These calculated values have been blurred a little, so none is exact.

Result for diffusion of the S_O-V_O complex in tetragonal SnO (No. 129, charge state +2), approximate DFT (r2SCAN) level, barrier to migration along the (0 0 1) plane: about 0.91 eV.
Within the approximate hybrid DFT (HSE06) approximation, the three-dimensional migration energy for Ga interstitial migration in bixbyite In2O3 (No. 206, charge state +3) takes the value about 1.4 eV.
Applied to Ti interstitial migration in garnet Y3Al5O12 (No. 230, charge state +2, unpaired electrons: 2), approximate DFT (r2SCAN) gives the three-dimensional migration energy as about 0.9 eV.
Checked the approximate hybrid DFT (HSE06) three-dimensional migration energy for P interstitial migration in rhombohedral LaAlO3 (No. 167, charge state +5) (remark: r2SCAN's barrier changed by +0.54 eV from the smaller supercell to the larger, so it may not be converged in the cell's size) and got about 1.4 eV.
The three-dimensional migration energy that approximate hybrid DFT (HSE06) assigns to Cr interstitial migration in Si (charge state +1, unpaired electrons: 5) is about 0.35 eV.
For W migration by the vacancy mechanism in SnO2 (P42/mnm, rutile, on Sn's site, paired with a vacancy of Sn, charge -2), we find the approximate hybrid DFT (HSE06) migration barrier along [0 0 1] to be 4.3 eV.
Approximate DFT (r2SCAN) barrier to migration along the (0 0 1) plane for diffusion of the N_C-V_C complex in 4H-SiC (No. 186, charge state -1): 3.55 eV.
Approximate hybrid DFT (HSE06) | He interstitial migration in anatase TiO2 (No. 141, charge state 0) | three-dimensional migration energy | 0.2 eV
The barrier to migration along the (0 0 1) plane for Zn interstitial migration in AlN (charge state +2), according to approximate DFT (r2SCAN), is about 0.71 eV.
When vanadium interstitial migration in rutile SnO2 (No. 136, charge state +3, unpaired electrons: 2) is treated with approximate DFT (r2SCAN), the migration barrier along [0 0 1] is about 0.81 eV.
